Machine-learning estimates, not calculations

Q: What does ML-estimated r²SCAN+rVV10 give for trigonal AgScSe₂(101̄0) with a face-centered cubic Pt(100) overlayer (remark: this method failed a lab check: work of separation)?
A: The ideal work of separation is 2.3 J/m².

Task: estimate the ML-estimated r²SCAN+rVV10 result for trigonal PtSe₂(0001) with an orthorhombic NiSi(011) overlayer.
Answer: ideal work of separation 1 J/m²

Task: estimate the ML-estimated r²SCAN+rVV10 result for tetragonal Ti₂N(110) with a hexagonal Ti(101̄1) overlayer.
Answer: ideal work of separation 4.3 J/m²

Task: estimate the ML-estimated r²SCAN+rVV10 result for Fm-3m Au(110) on Pna21 MgSiN2(010) (remark: this method failed a lab check: work of separation).
Answer: ideal work of separation 1.3 J/m²

Task: estimate the ML-estimated r²SCAN+rVV10 result for tetragonal Ag₄SiO₄(110) with a trirutile ZnSb₂O₆(101) overlayer.
Answer: ideal work of separation 1.3 J/m²

Task: estimate the ML-estimated r²SCAN+rVV10 result for fluorite-type PtIn₂(111) with a CsCl-type TbMg(110) overlayer.
Answer: ideal work of separation 2 J/m²

Task: estimate the ML-estimated r²SCAN+rVV10 result for face-centered cubic Rh(100) with a face-centered cubic Pd(111) overlayer.
Answer: ideal work of separation 4.3 J/m²

Q: What does ML-estimated r²SCAN+rVV10 give for cubic Xe(110) with a cubic SrTe(100) overlayer?
A: The ideal work of separation is 0.1 J/m².

Q: What does ML-estimated r²SCAN+rVV10 give for tetragonal CaHI(001) with a hexagonal Nb₂GaC(0001) overlayer (remark: this method failed a lab check: work of separation)?
A: The ideal work of separation is 0.4 J/m².

Q: What does ML-estimated r²SCAN+rVV10 give for trigonal Sc₂C(101̄0) with a GdFeO3-type SrRuO₃(010) overlayer?
A: The ideal work of separation is 4.8 J/m².

Q: What does ML-estimated r²SCAN+rVV10 give for rutile-type CoF₂(100) with a rock-salt NbN(100) overlayer (remark: this method failed a lab check: work of separation)?
A: The ideal work of separation is 1.4 J/m².

Task: estimate the ML-estimated r²SCAN+rVV10 result for antifluorite K₂S(111) with a L12 TmIn₃(110) overlayer (remark: this method failed a lab check: work of separation).
Answer: ideal work of separation 0.5 J/m²

Task: estimate the ML-estimated r²SCAN+rVV10 result for P-3m1 Sc2C(10-10) on P4/mmm FePt(101).
Answer: ideal work of separation 2.3 J/m²

Q: What does ML-estimated r²SCAN+rVV10 give for P-6m2 NbN(10-10) on Imma BaAg2(011)?
A: The ideal work of separation is 1.5 J/m².

Q: What does ML-estimated r²SCAN+rVV10 give for orthorhombic GeS(001) with a B1 CdO(100) overlayer?
A: The ideal work of separation is 0.8 J/m².

Q: What does ML-estimated r²SCAN+rVV10 give for cubic LaPb₃(111) with an orthorhombic WTe₂(001) overlayer?
A: The ideal work of separation is 0.6 J/m².